Estimated by a model fitted to DFT

crystal  theory  remark  work of separation W<sub>sep</sub> [J/m^2]
NbN(100) [Fm-3m]/Nb<sub>2</sub>Se(001) [C2/m]  estimated r2SCAN+rVV10  -  1.31
KNdTe<sub>2</sub>(0001) [R-3m]/As<sub>2</sub>SO<sub>6</sub>(001) [P2<sub>1</sub>2<sub>1</sub>2]  estimated r2SCAN+rVV10  -  0.58
Pt<sub>2</sub>Ge(10-11) [P-62m]/TaAs(001) [I4<sub>1</sub>md]  estimated r2SCAN+rVV10  -  4.09
SnO<sub>2</sub>(110) [P4<sub>2</sub>/mnm]/Cu<sub>2</sub>CdSnTe<sub>4</sub>(101) [I-42m]  estimated r2SCAN+rVV10  -  1.07
Nb<sub>2</sub>GaC(0001) [P6<sub>3</sub>/mmc]/CoSi<sub>2</sub>(111) [Fm-3m]  estimated r2SCAN+rVV10  -  4.32
film of Pb(001) on Ti-terminated Ti<sub>3</sub>SiC<sub>2</sub>(0001)  estimated r2SCAN+rVV10  this method has passed no lab check, and failed one on pairs that react  2.49
Pm-3n V3Sb(110) on Fm-3m SrCl2(110)  estimated r2SCAN+rVV10  this method failed a lab check: work of separation  1.15
P-3m1 SnS2(0001) on C2/c ZnSiO3(110)  estimated r2SCAN+rVV10  -  0.29